Predictions of a model fitted to DFT for known or invented materials (not calculations).

[ML-HSE06 + SOC] GaAs0.6875Sb0.3125/Al0.375Ga0.625As0.875Sb0.125 on GaAs(110) (remark: this method failed a lab check): conduction band offset of Al0.375Ga0.625As0.875Sb0.125 with respect to GaAs0.6875Sb0.3125 = 0.19 eV
[ML-HSE06 + SOC] In0.875Al0.125P/In0.6875Al0.25Ga0.0625As0.9375P0.0625 on GaSb(001) (remark: this method failed a lab check): conduction band offset of In0.6875Al0.25Ga0.0625As0.9375P0.0625 with respect to In0.875Al0.125P = -0.27 eV
[ML-HSE06 + SOC] In0.1875Ga0.8125As0.625Sb0.375/AlGaAs (Al content 50%), strained to InP (001) (remark: this method failed a lab check): conduction band offset of Al0.5Ga0.5As with respect to In0.1875Ga0.8125As0.625Sb0.375 = 0.42 eV
[ML-HSE06 + SOC] ZnTe/CdSTe (Te content 62.5%), strained to CdTe (110) (remark: this method failed a lab check): conduction band offset of CdS0.375Te0.625 with respect to ZnTe = -0.70 eV
[ML-HSE06 + SOC] GaAs/Zn0.875Mg0.125S on In0.8125Al0.1875P(001) (remark: this method failed a lab check): conduction band offset of Zn0.875Mg0.125S with respect to GaAs = 0.35 eV
[ML-HSE06 + SOC] MgS0.625Te0.375/InP on GaAs(001) (remark: this method failed a lab check): conduction band offset of InP with respect to MgS0.625Te0.375 = -0.72 eV
[ML-HSE06 + SOC] InGaAs (In content 25%)/AlGaAs (Al content 25%), strained to InP (001) (remark: this method failed a lab check): conduction band offset of Al0.25Ga0.75As with respect to In0.25Ga0.75As = 0.37 eV
[ML-HSE06 + SOC] Al0.8125Ga0.1875As/Zn0.125Mg0.875S on GaAs(001) (remark: this method failed a lab check): conduction band offset of Zn0.125Mg0.875S with respect to Al0.8125Ga0.1875As = 0.08 eV
[ML-HSE06 + SOC] InGaAs (In content 87.5%)/InGaAs (In content 37.5%), strained to InAs (001) (remark: this method failed a lab check): conduction band offset of In0.375Ga0.625As with respect to In0.875Ga0.125As = 0.08 eV
[ML-HSE06 + SOC] ZnCdSe (Zn content 18.75%)/In0.3125Al0.6875As0.5Sb0.5, strained to InAs (110) (remark: this method failed a lab check): conduction band offset of In0.3125Al0.6875As0.5Sb0.5 with respect to Zn0.1875Cd0.8125Se = 0.86 eV
[ML-HSE06 + SOC] GaAsSb (Sb content 12.5%)/AlAsSb (Sb content 43.75%), strained to InP (001) (remark: this method failed a lab check): conduction band offset of AlAs0.5625Sb0.4375 with respect to GaAs0.875Sb0.125 = 0.63 eV
[ML-HSE06 + SOC] Cd0.0625Mg0.9375Te/Cd0.1875Mg0.8125Se0.1875Te0.8125 on CdTe(001) (remark: this method failed a lab check): conduction band offset of Cd0.1875Mg0.8125Se0.1875Te0.8125 with respect to Cd0.0625Mg0.9375Te = -0.34 eV
[ML-HSE06 + SOC] ZnSe/GaP, strained to Zn0.1875Mg0.8125S (110) (remark: this method failed a lab check): conduction band offset of GaP with respect to ZnSe = 0.10 eV
[ML-HSE06 + SOC] In0.125Al0.75Ga0.125As/CdSeTe (Te content 18.75%), strained to AlAs (001) (remark: this method failed a lab check): conduction band offset of CdSe0.8125Te0.1875 with respect to In0.125Al0.75Ga0.125As = -0.89 eV
[ML-HSE06 + SOC] In0.1875Ga0.8125As0.75P0.25/In0.125Ga0.875As0.75P0.25 on AlP(001) (remark: this method failed a lab check): conduction band offset of In0.125Ga0.875As0.75P0.25 with respect to In0.1875Ga0.8125As0.75P0.25 = 0.05 eV
[ML-HSE06 + SOC] In0.75Al0.25P/Si0.65625Ge0.34375 on InP(001) (remark: this method failed a lab check): conduction band offset of Si0.65625Ge0.34375 with respect to In0.75Al0.25P = -0.62 eV